Surrogate-model predictions

Formula; Method; Remark; Ideal work of separation [J m-2]
orthorhombic BeSiN2(010)/rhombohedral La2GeI2(0001) interface; ML-estimated r²SCAN+rVV10; -; 0.27
tetragonal CoPt(101)/SnSe(010) (Cmcm) interface; ML-estimated r²SCAN+rVV10; this method failed a lab check: work of separation; 1.42
R3m Ga3PO7(11-20) on Fm-3m Rb2PtCl6(100); ML-estimated r²SCAN+rVV10; -; 0.45
I41/amd WB(112) on P4/nmm BiOBr(001); ML-estimated r²SCAN+rVV10; this method failed a lab check: work of separation; 0.52
film of Ni(111) on wurtzite-structured ZnO(11−20); ML-estimated r²SCAN+rVV10; this method failed a lab check: a work of adhesion's change between two substrates; 1.78
film of La(001) on CuAl2-structured Ta2B(101); ML-estimated r²SCAN+rVV10; this method has passed no lab check, and failed one on pairs that react; 3.13
W(110) (Im-3m)/monoclinic Ba3As14(011) interface; ML-estimated r²SCAN+rVV10; this method failed a lab check: work of separation; 1.9
cubic Ta(110)/TiSi2(010) (Cmcm) interface; ML-estimated r²SCAN+rVV10; -; 4.71
tetragonal HfSiS(001)/cubic BAs(110) interface; ML-estimated r²SCAN+rVV10; this method failed a lab check: work of separation; 0.32
cubic HoTl(110)/cubic Na2Te(110) interface; ML-estimated r²SCAN+rVV10; this method failed a lab check: work of separation; 0.9
Zr(0001) on Y-ended YB2(11−21) (aluminium diboride structure); ML-estimated r²SCAN+rVV10; this method has passed no lab check, and failed one on pairs that react; 2.49
orthorhombic CaAg(001)/cubic MgPd(111) interface; ML-estimated r²SCAN+rVV10; -; 2.2
cubic Th(100)/cubic KI(100) interface; ML-estimated r²SCAN+rVV10; this method failed a lab check: work of separation; 0.39
R-3 MnTiO3(01-12) on Pnma CaSnO3(100); ML-estimated r²SCAN+rVV10; -; 1.72
La(111) on TiB(210) (FeB structure); ML-estimated r²SCAN+rVV10; this method has passed no lab check, and failed one on pairs that react; 2.75
tetragonal Mo5Si3(110)/cubic V3Ge(100) interface; ML-estimated r²SCAN+rVV10; -; 4.32
R-3 Pd20Te7(01-12) on P21/c NdS2(100); ML-estimated r²SCAN+rVV10; this method failed a lab check: work of separation; 1.23
P63/mmc Os(0001) on Fd-3m YRh2(110); ML-estimated r²SCAN+rVV10; -; 4.06
Rh(111) on N-ended MoN(11−20) (δ-MoN structure); ML-estimated r²SCAN+rVV10; this method has passed no lab check, and failed one on pairs that react; 2.83
Pm-3m VTc(111) on I4/mmm TiAl3(112); ML-estimated r²SCAN+rVV10; -; 4.16
film of Hf(0001) on Ti-terminated aluminium diboride-structured TiB2(0001); ML-estimated r²SCAN+rVV10; this method has passed no lab check, and failed one on pairs that react; 4.44
tetragonal FeNi(100)/tetragonal CaMoO4(001) interface; ML-estimated r²SCAN+rVV10; this method failed a lab check: work of separation; 1.48
cubic K2PdCl6(111)/trigonal SrZn2P2(0001) interface; ML-estimated r²SCAN+rVV10; -; 0.71
film of Pt(001) on Zr-terminated aluminium diboride-structured ZrB2(0001); ML-estimated r²SCAN+rVV10; this method has passed no lab check, and failed one on pairs that react; 6.65